Machine-learning estimates, not calculations

compound & functional & remark & work of separation [J/m²] \\
\hline
film of Pm3̄m RuAl(110) on R3c BiAlO₃(112̄0) & ML-predicted r²SCAN+rVV10 & this method failed a lab check: work of separation & 2.65 \\
Pm-3m SrTl(110) on Fm-3m VN(100) & ML-predicted r²SCAN+rVV10 & - & 1.28 \\
film of Im3̄m V(100) on Fm3̄m Co₂MnGa(110) & ML-predicted r²SCAN+rVV10 & - & 4.52 \\
film of P3̄1c Ti₃O(101̄1) on I4₁/amd TiO₂(112) & ML-predicted r²SCAN+rVV10 & this method failed a lab check: work of separation & 2.72 \\
film of Pm3̄m TiTc(110) on P3̄m1 CaCd₂P₂(101̄1) & ML-predicted r²SCAN+rVV10 & this method failed a lab check: work of separation & 2.64 \\
film of Pm3̄m LaPb₃(100) on Pnma NiGe(001) & ML-predicted r²SCAN+rVV10 & - & 1.95 \\
film of P6/mmm HfB₂(0001) on R3̄m KLaO₂(101̄4) & ML-predicted r²SCAN+rVV10 & this method failed a lab check: work of separation & 0.95 \\
film of P2₁3 CoSi(110) on P6₃/mmc Mg(0001) & ML-predicted r²SCAN+rVV10 & - & 1.91 \\
film of I4/mcm CuAl₂(110) on P6₃/mmc Li₃P(0001) & ML-predicted r²SCAN+rVV10 & this method failed a lab check: work of separation & 1.01 \\
film of C2/c ZnSiO₃(100) on R3̄ CaSnO₃(0001) & ML-predicted r²SCAN+rVV10 & - & 1.72 \\
film of P6̄m2 WN(0001) on Pnma SrH₂(100) & ML-predicted r²SCAN+rVV10 & this method failed a lab check: work of separation & 2.43 \\
Ni(001)/rock salt-type KCl(001) interface & ML-predicted r²SCAN+rVV10 & this method failed a lab check: a work of adhesion's change between two substrates & 0.49 \\
film of Pm3̄m CoGa(110) on R3̄ MnTiO₃(101̄4) & ML-predicted r²SCAN+rVV10 & this method failed a lab check: work of separation & 0.98 \\
film of I4/mcm Zr₂Si(001) on P6₃/mmc Mg(0001) & ML-predicted r²SCAN+rVV10 & - & 2.16 \\
Rh(111)/Y-terminated aluminium diboride-type YB₂(0001) interface & ML-predicted r²SCAN+rVV10 & this method has passed no lab check, and failed one on pairs that react & 4.29 \\
film of Fd3̄m ZrW₂(111) on P6₃/mmc Ti₂AlN(0001) & ML-predicted r²SCAN+rVV10 & - & 5.3 \\
film of Pm3̄m AuZn(110) on Cmcm Pd₃Te₂(010) & ML-predicted r²SCAN+rVV10 & - & 1.91 \\
Fm-3m Au(111) on Cmcm TaB(010) & ML-predicted r²SCAN+rVV10 & - & 3.83 \\
film of Fm3̄m CoSi₂(110) on I4/mcm Cr₅B₃(101) & ML-predicted r²SCAN+rVV10 & - & 4.47 \\
film of I4₁md NbP(101) on Fm3̄m ZrO₂(111) & ML-predicted r²SCAN+rVV10 & this method failed a lab check: work of separation & 1.28 \\
Fm-3m NaCl(100) on R-3m Al4C3(0001) & ML-predicted r²SCAN+rVV10 & - & 0.34 \\
film of I4/mmm Hf₃Te₂(001) on Pnma CaTiO₃(001) & ML-predicted r²SCAN+rVV10 & this method failed a lab check: work of separation & 0.37 \\
film of P6/mmm TaB₂(0001) on Cmcm ScGe(111) & ML-predicted r²SCAN+rVV10 & - & 3.71 \\
film of R3̄c LaCuO₃(101̄4) on R3̄c LaAlO₃(112̄0) & ML-predicted r²SCAN+rVV10 & this method failed a lab check: work of separation & 3.23 \\